These calculated values have been blurred a little, so none is exact.

In the case of In on Ga's site next to a vacancy of N in wurtzite GaN (P63mc), the binding energy of the complex for neutral pair from neutral constituents (positive means attraction) from approximate HSE06 is -0.02 eV.
Within the approximate HSE06 approximation, the binding energy of the complex for B_Be⁰ + F_O⁺ → (B_Be-F_O)⁺ (positive means attraction) for F_O-B_Be in wurtzite beryllium oxide (remark: B_Be–F_O can rearrange into a lower defect) takes the value 1.3 eV.
Question: For H_i-F_O in wurtzite zinc oxide (remark: F_O–H_i(+2) is lower with its parts further apart), what is the binding energy of the complex for F_O⁺ + H_i⁺ → (F_O-H_i)²⁺ (positive means attraction) in approximate r2SCAN? Answer: -0.61 eV.
What does approximate HSE06 give for the binding energy of the complex for Fermi level in the middle of the gap (positive means attraction) of V_La-Y_La in A-type lanthanum oxide? 0.14 eV.
For N on O's site next to Zr on In's site in bixbyite In2O3 (Ia-3) (remark: N_O–Zr_In(+5) may not be converged), approximate r2SCAN gives the metastable (5+/4+) charge transition level above the VBM as -0.24 eV.
For La5Si3/Si(100), with interfacial O (remark: this method failed its lab check), the E_c − E_F at the interface at the approximate r2SCAN with HSE06 band edges level of theory is about 0.4 eV.
The approximate HSE06 functional places the (0/-) charge transition level above the VBM for V_C-F_C in 4H-silicon carbide (P63mc) at about 2.35 eV.
The table lists the approximate HSE06 with spin–orbit coupling band offset CBM(Si) − CBM(Si0.53125Ge0.46875) for the Si0.53125Ge0.46875/Si heterojunction, (110) orientation, at the in-plane lattice constant of Si as -0.19 eV.
